Predictions of a model fitted to DFT:

[ML-r2SCAN+U] Fe(MoO4)2 (R3, No. 146): electron density of states mass = 12.3 m_e